# Learned estimates of DFT results for materials that may not exist

We ran ML-r2SCAN+rVV10 with HSE06 band edges on Ca<sub>3</sub>BiN(100) (Pm-3m) on a CaCd<sub>2</sub>As<sub>2</sub>(0001) (P-3m1) substrate, fit 2 and found that its ΔE<sub>v</sub> (Ca<sub>3</sub>BiN relative to CaCd<sub>2</sub>As<sub>2</sub>) is 0.72 eV.